Surrogate-model predictions

crystal, method, remark, ideal work of separation [J/m²]
AgScSe2 (0001)/barium chloride (100), surrogate r2SCAN+rVV10, -, 0.41
P63/mmc Mg(10-11) on F-43m ZnSe(110), surrogate r2SCAN+rVV10, this method failed a lab check: work of separation, 0.92
SrTl (110)/Ca3GeO (121), surrogate r2SCAN+rVV10, this method failed a lab check: work of separation, 0.93
CaAgAs (10-10)/hexagonal cadmium selenide (10-10), surrogate r2SCAN+rVV10, -, 1.3
CaZn2P2 (0001)/copper(I) sulfide (102), surrogate r2SCAN+rVV10, -, 1.03
Pm-3m PrCd(110) on Fm-3m Pd(100), surrogate r2SCAN+rVV10, -, 3.99
β-W (100)/manganese aluminum (001), surrogate r2SCAN+rVV10, -, 5.09
AgMg (110) on top of SrVO3 (110), surrogate r2SCAN+rVV10, "this method has passed no lab check, and failed one on pairs that react", 1.23
chromium (110) on top of barium fluoride (110), surrogate r2SCAN+rVV10, this method failed a lab check: a work of adhesion's change between two substrates, 0.63
pentatitanium trisilicide (10-10)/calcium oxide (100), surrogate r2SCAN+rVV10, this method failed a lab check: work of separation, 1.31
RbNdO2 (0001)/cubic zirconia (111), surrogate r2SCAN+rVV10, -, 0.44
Immm V3B4(110) on P63/mmc ScTe(10-10), surrogate r2SCAN+rVV10, -, 1.33
LaPd3 (100)/lithium nitride (10-10), surrogate r2SCAN+rVV10, this method failed a lab check: work of separation, 1.6
Ni3Ge (111)/magnesium silicide (111), surrogate r2SCAN+rVV10, this method failed a lab check: work of separation, 1.92
thorium (110)/BaPd (010), surrogate r2SCAN+rVV10, -, 1.34
Ni5Ge3 (100)/HgCdTe2 (001) [zincblende (100)], surrogate r2SCAN+rVV10, this method failed a lab check: work of separation, 1.58
platinum diselenide (0001)/tantalum nitride (11-20) [P-6m2], surrogate r2SCAN+rVV10, -, 1.6
arsenic pentoxide (110)/gallium phosphate (0001), surrogate r2SCAN+rVV10, -, 1.38
P6/mmm YSi2(10-11) on Pnma Sr2Si(001), surrogate r2SCAN+rVV10, this method failed a lab check: work of separation, 1.16
vanadium monoboride (010)/Co2MnAl (110), surrogate r2SCAN+rVV10, -, 4.97
Pt3Te4 (0001)/copper indium oxide (01-12), surrogate r2SCAN+rVV10, this method failed a lab check: work of separation, 0.64
Pnma Cs2S(100) on P4/nmm TmOI(001), surrogate r2SCAN+rVV10, -, 0.25
NbIr3 (100)/VIr3 (110), surrogate r2SCAN+rVV10, -, 6.11
copper (100)/lanthanum oxybromide (001), surrogate r2SCAN+rVV10, this method failed a lab check: work of separation, 0.44